{"compound": "Tl2GdP2S7", "space_group": "P1", "method": "ML-r2SCAN+rVV10 shifted to the HSE06 gap", "birefringence at long wavelengths": 0.091}
{"compound": "Ca5Ni2PoO12", "space_group": "R3, no. 146", "method": "ML-r2SCAN+U shifted to the HSE06 gap", "birefringence at long wavelengths": 0.038}
{"compound": "TaO(PO4)", "space_group": "Pna21", "method": "ML-r2SCAN shifted to the HSE06 gap", "birefringence at long wavelengths": 0.037}
{"compound": "Mn3Sb(PO4)4", "space_group": "Pm, no. 6", "method": "ML-r2SCAN+U shifted to the HSE06 gap", "birefringence at long wavelengths": 0.177}
{"compound": "Se15Si7NO3", "space_group": "P2_1, no. 4", "method": "ML-r2SCAN+rVV10 shifted to the HSE06 gap", "birefringence at long wavelengths": 0.268}
{"compound": "ordered Rb0.5Li0.5HgH3", "space_group": "P4/mmm, no. 123", "method": "ML-r2SCAN+rVV10 shifted to the HSE06 gap", "birefringence at long wavelengths": 0.133}
{"compound": "Y6Nb18Al7TcO48", "space_group": "Cmcm, no. 63", "method": "ML-r2SCAN shifted to the HSE06 gap", "birefringence at long wavelengths": 0.223}
{"compound": "Na4InCo3Te4S4", "space_group": "P-1", "method": "ML-r2SCAN shifted to the HSE06 gap", "birefringence at long wavelengths": 0.74}